compound & theory & remark & electron barrier [eV] \\
\hline
P6422 TaSi2(10-10) on Cmce BaB2Se6(001) & ML-r2SCAN+rVV10 with HSE06 band edges & this method failed a lab check & 1.26 \\
CsCl-type YbPd(110) contact on orthorhombic ThSe$_{2}$(001) & ML-r2SCAN+rVV10 with HSE06 band edges & this method failed a lab check & 0.03 \\
hexagonal Re(0001) contact on orthorhombic BaZnOS(110) & ML-r2SCAN+rVV10 with HSE06 band edges & this method failed a lab check & 1.77 \\
Cmc21 WP2(111) on Fddd Sc2Te3(001) & ML-r2SCAN+rVV10 with HSE06 band edges & this method failed a lab check & 0.26 \\
marcasite-type NiSb$_{2}$(101) contact on tetragonal PbTiO$_{3}$(100) & ML-r2SCAN+rVV10 with HSE06 band edges & this method failed a lab check & 1.15 \\
monoclinic CoGe(100) contact on monoclinic SrGeO$_{3}$(11$\bar{1}$), lattice match 2 & ML-r2SCAN+rVV10 with HSE06 band edges & this method failed a lab check & 1.13 \\
hexagonal Hf(0001) contact on orthorhombic CaCl$_{2}$(010) & ML-r2SCAN+rVV10 with HSE06 band edges & this method failed a lab check & 2.26 \\
tetragonal FePt(101) contact on cubic Rb$_{2}$Te(111) & ML-r2SCAN+rVV10 with HSE06 band edges & this method failed a lab check & 0.39 \\
tetragonal Mo$_{2}$N(101) contact on α-Li$_{2}$O(111) & ML-r2SCAN+rVV10 with HSE06 band edges & this method failed a lab check & 2.74 \\
CsCl-type YAg(110) contact on monoclinic B$_{4}$C(010) & ML-r2SCAN+rVV10 with HSE06 band edges & this method failed a lab check & 2.19 \\
cubic YMg(100) contact on hexagonal BeO(10$\bar{1}$0) & ML-r2SCAN+rVV10 with HSE06 band edges & this method failed a lab check & 3.95 \\
tetragonal TiAlN$_{2}$(001) [rock salt (100)] contact on orthorhombic P(010) & ML-r2SCAN+rVV10 with HSE06 band edges & this method failed a lab check & 0.20 \\